Formula & Space group & System & Method & Result \\
\hline
(010) orthorhombic LaNi3AuGa surface & Pmmn & - & an ML model of the study of adsorption in HSE06+D4 (starting from r²SCAN's structures) & adsorption energy of hydrogen from HSE06 with the D4 dispersion correction -0.92 eV \\
Ba9Ru10O30 & P-1 & (001) surface & ML-RPBE & C adsorption energy (RPBE) 3.53 eV \\
(0001) hexagonal Ta3NbB4P2Ru10 surface & P-6m2 & - & ML-RPBE & H adsorption energy (RPBE) -0.62 eV \\
Zr27B9Pb2C2 & P21/m & (10-1) surface & ML-r2SCAN meta-GGA & hydrogen adsorption energy calculated with the r²SCAN functional -1.28 eV \\
(101) monoclinic TlV8Se14S2 surface & Pm & - & ML-RPBE & H adsorption energy (RPBE) -0.07 eV \\
(100) orthorhombic Nb4ZrN5 surface & Immm & - & ML-RPBE & H adsorption energy (RPBE) -0.17 eV \\
(021) monoclinic Sr5Fe2Pt2 surface & C2/m & - & ML-RPBE & C adsorption energy (RPBE) 2.68 eV \\
(010) orthorhombic TiBeAl2 surface & Cmcm & - & ML-RPBE & N adsorption energy (RPBE) -1.31 eV \\
LaCo2Ge2 & I4/mmm & (001) surface & an ML model of the study of adsorption in HSE06 (starting from r²SCAN's structures) & ΔE_ads(CO) at the HSE06 level -1.10 eV \\
(112) tetragonal LiHfSbS4 surface & P-4 & - & an ML model of the study of adsorption in HSE06+D4 (starting from r²SCAN's structures) & CO adsorption energy (HSE06+D4) -0.72 eV \\
(101) tetragonal K2MnCl4F2 surface & I4/mmm & - & an ML model of the study of adsorption in HSE06 (starting from r²SCAN's structures) & ΔE_H* (HSE06) -0.49 eV \\
(11-20) trigonal Mg3Zr2N4 surface & P-3m1 & - & an ML model of the study of adsorption in HSE06+D4 (starting from r²SCAN's structures) & adsorption energy of sulfur from HSE06 with the D4 dispersion correction -2.72 eV \\